# Predictions of a model fitted to DFT for known or invented materials (not first-principles results)

## Ba$_3$Bi$_2$RuO$_9$(0001) slab (#165)
ML-r²SCAN results
work function: 3.42 eV

## Mo$_3$Si$_4$N$_9$(0001) slab (#187)
ML-r²SCAN results
work function: 4.90 eV

## La$_5$Si$_3$(11$\bar{2}$0) slab (#193)
ML-r²SCAN results
work function: 2.85 eV

## Ga$_2$W$_6$N$_9$(20$\bar{2}$1) slab (#189)
ML-LDA results
work function: 4.92 eV

## La$_2$YIr$_4$Ge$_3$(1 1 2) slab (#115)
ML-r²SCAN results
work function: 3.56 eV

## Ti$_9$C$_2$P$_4$(10$\bar{1}$4) slab (#165)
ML-GGA-PBEsol results
work function: 3.67 eV

## MgV$_2$Zr$_2$N$_5$(1 1 2) slab (#139)
ML-GGA-PBEsol results
work function: 3.05 eV

## Ti$_2$GaPt$_2$(1 1 0) slab (#139)
ML-r²SCAN results
work function: 4.30 eV

## Fe$_3$Co$_4$Zn(1 1 0) slab (#123)
ML-r²SCAN results
work function: 4.84 eV

## TaBi$_4$PtAu$_4$(0 1 0) slab (#65)
ML-r²SCAN results
work function: 4.16 eV

## LaY$_2$Bi$_2$(0001) slab (#164)
ML-GGA-PBEsol results
work function: 2.74 eV

## Ti$_3$Os$_4$Zn$_2$(0 1 0) slab (#66)
ML-r²SCAN+rVV10 results
work function: 4.42 eV

## ScWCo2 (F-43m), (310) surface
ML-r²SCAN results
work function: 3.61 eV

## TaRh$_3$(30$\bar{3}$1) slab (#194)
ML-r²SCAN results
work function: 4.69 eV

## Cu$_2$NiPt$_6$Rh$_3$(1 0 3) slab (#139)
ML-r²SCAN results
work function: 4.99 eV

## Ca$_2$Pd$_3$Ga$_2$(3 1 $\bar{3}$) slab (#12)
ML-r²SCAN results
work function: 3.48 eV

## Hf3V2N6 (R-3m), (10-11) surface
ML-r²SCAN results
work function: 3.93 eV

## Fe$_9$Ni$_5$RuRh$_{18}$(0 0 1) slab (#65)
ML-r²SCAN results
work function: 4.67 eV

## SrZrP$_2$(01$\bar{1}$5) slab (#166)
ML-r²SCAN+rVV10 results
work function: 3.51 eV

## CrIr2Zn (P4/mmm), (102) surface
ML-r²SCAN results
work function: 4.92 eV

## Mg$_6$Ni$_8$Ag$_{12}$PtAu$_9$(01$\bar{1}$1) slab (#156)
ML-r²SCAN results
work function: 4.35 eV

## Ti2RhSi2 (C2/m), (001) surface
ML-r²SCAN results
work function: 4.35 eV

## Lu2ZrC3 (I4/mmm), (110) surface
ML-r²SCAN results
work function: 3.66 eV

## CaMn$_8$S$_{16}$(0001) slab (#164)
ML-r²SCAN+rVV10 results
work function: 4.12 eV